Machine-learning estimates, not calculations

β-Ga2O3 [C2/m], Cr at an interstitial site paired with Mo on the Ga sublattice at nearest-neighbour distance / ML-predicted HSE06 (remark: shallow levels aren't counted) / +3/+2 thermodynamic level (from VBM) 2.19 eV
SnO2 [P42/mnm], Fe in interstitial configuration with charge +2, rutile / estimated HSE06 / energy barrier for diffusion (excluding formation) 0.51 eV
zinc-blende GaSb, interstitial La atoms carrying total charge +3 / ML-estimated HSE06 / rate-limiting migration barrier 1.4 eV
bixbyite In2O3 [Ia-3], Ge on In's site next to interstitial Mn / estimated HSE06 (remark: shallow levels aren't counted) / position of the +2/+1 level above the VBM 2.27 eV
Hf0.5Zr0.5O2 in hafnia's polar orthorhombic form, with Hf and Zr in alternate (001) planes, Li_Hf-Ta_Hf pair / estimated HSE06 / binding energy of the -4 complex -0.25 eV
diamond cubic Si [Fd-3m], complex of an extra, interstitial H atom and a K atom at an interstitial site / ML-predicted HSE06 / defect-pair binding energy for H_i(-1) + K_i(+1) → H_i–K_i(0) 0.97 eV
sphalerite ZnSe, C on Zn's site next to interstitial Co / ML-estimated HSE06 / association energy for C_Zn(0) + Co_i(+1) → C_Zn–Co_i(+1) 0.99 eV
zinc-blende SiGe [F-43m], Ga_Ge-Li_i complex, an ordered alloy / ML-estimated HSE06 / binding energy (positive if they attract) (between neutral defects) 1.57 eV
wurtzite AlN, W_Al-Fe_i complex / ML-predicted HSE06 (remark: shallow levels aren't counted) / transition level above valence band (+5/+4) 0.15 eV
cubic Y2O3 [Ia-3], Be_Y-V_Y pair / ML-HSE06 / reaction energy gain for Be_Y(-1) + v_Y(-1) → Be_Y–v_Y(-2) 1.01 eV
diamond-cubic Ge, B_Ge-Cu_i complex / ML-predicted HSE06 / charge-neutral pair binding energy 1.13 eV
ZrO2 [P21/c], substitutional I on the O sublattice diffusing with a O vacancy [+1], monoclinic / ML-predicted r2SCAN / migration barrier 2.82 eV